# Estimates from a network trained on simulations for known or invented materials (not simulated directly)

With ML-DFT (r2SCAN), we obtain for Mn2Ir9Zn in I4/mmm a Drude plasma energy ħΩ_p of 3.90 eV. Calculations on the titanium nitride Ti19N20 in P4/mmm, tetragonal with ML-DFT (r2SCAN) yield a Drude plasma energy ħΩ_p of 5.39 eV. Calculations on the strontium nickel gallium germanide Sr2Ni3GaGe4 in P-4m2, tetragonal with ML-DFT (r2SCAN) yield a Drude plasma energy ħΩ_p of 4.56 eV. With ML-DFT (r2SCAN), we obtain for the Sm-Cu-In compound SmCuIn2 in Cmcm, orthorhombic a Drude plasma energy ħΩ_p of 3.69 eV. With ML-DFT (r2SCAN), we obtain for LiB2C2 in Pnnm, orthorhombic a Drude plasma energy ħΩ_p of 4.43 eV. Calculations on VWCu2 in F-43m with ML-DFT (r2SCAN) yield a Drude plasma energy ħΩ_p of 4.48 eV. Calculations on ZrNi4Si in F-43m with ML-DFT (r2SCAN) yield a Drude plasma energy ħΩ_p of 2.56 eV. With ML-DFT (r2SCAN), we obtain for the zirconium tantalum beryllium boride Zr2TaBeB5 in Amm2, orthorhombic a ħω_p (r²SCAN) of 3.65 eV. With ML-DFT (r2SCAN), we obtain for the Sc-Pd compound Sc5Pd3 in Pmm2, orthorhombic a Drude plasma energy ħΩ_p of 2.16 eV. Calculations on the Sr-Ca-Pd-Ga compound SrCaPdGa in Amm2, orthorhombic with ML-DFT (r2SCAN) yield a Drude plasma energy ħΩ_p of 3.71 eV. Calculations on the zirconium cobalt silicide Zr3Co3Si in C2/m, monoclinic with ML-DFT (r2SCAN) yield a Drude plasma energy ħΩ_p of 2.14 eV. Calculations on the cesium manganese selenide CsMnSe2 in I-42d, tetragonal with ML-DFT (r2SCAN) yield a Drude plasma energy ħΩ_p of 1.58 eV. With ML-DFT (r2SCAN), we obtain for Ca2MgGa4Al3 in P-4m2 a Drude plasma energy ħΩ_p of 4.33 eV. Calculations on Ir2Rh7 in P-31m with ML-DFT (r2SCAN) yield a Drude plasma energy ħΩ_p of 8.30 eV. Calculations on the Y-Rh-Cr compound Y3Rh4Cr4 in Immm, orthorhombic with ML-DFT (r2SCAN) yield a Drude plasma energy ħΩ_p of 2.25 eV. Calculations on MnZn7Cu4Au10 in Cmce with ML-DFT (r2SCAN) yield a Drude plasma energy ħΩ_p of 5.71 eV.